Values estimated by a neural network for materials that may not exist.

ML-r²SCAN gives HfBiTe9Mo3Au in Cc a mean lattice thermal conductivity with one isotope of each element at 300 K by the Boltzmann equation in r2SCAN of 1.69 W/(m K).
ML-r2SCAN+rVV10 predicts that GeSeS3 in P4bm has a hole mass of 1.65 m_e.
ML-r²SCAN gives CuMnCrS4 in Imma a resistivity at 300 K of 78 μΩ cm.
ML-r²SCAN predicts that Na2Pb3HfS6 in C2/m (remark: without LO-TO splitting) has a highest zone-center phonon of 288 cm-1.
ML-r2SCAN+rVV10 gives melt-quenched amorphous niobium titanium boron aluminum oxide (Ti/(Nb+Ti+B+Al) = 0.29, B/(Nb+Ti+B+Al) = 0.15, Al/(Nb+Ti+B+Al) = 0.14) (remark: a learned potential made the glass) a Young's modulus of 86 GPa.
ML-r²SCAN gives BeSi3 on a-SiO2 (remark: a learned potential made the glass) a unrelaxed work of separation of 1.24 J/m².
ML-r2SCAN+rVV10 with HSE06 band edges gives In(101) on BaO-terminated cubic perovskite-type BaSnO3(001) an electron barrier of -0.46 eV.
ML-r2SCAN with HSE06 band edges predicts that the V_K defect in K2TiOS2 in C2/c (optimal growth conditions for forming the defect) (remark: further charges may be stable) has a formation energy with Fermi level in mid gap of 0.69 eV.
ML-r²SCAN gives the Mn–Ge antisite pair in YMn2Ge2 in I4/mmm (charge: 0) an energy to exchange two nearby atoms of 2.47 eV.
ML-GGA-PBEsol gives NaCuAs2Se4 in Fmm2 a bulk modulus of 27.5 GPa.
ML-r²SCAN predicts that KLiPbO3 in P2_1/m has a hole mass of 4.6 m_e.
ML-HSE gives a Sr3MgPtO6(11-20) slab in R-3c (from the bulk band edges) an ionization potential of 3.97 eV.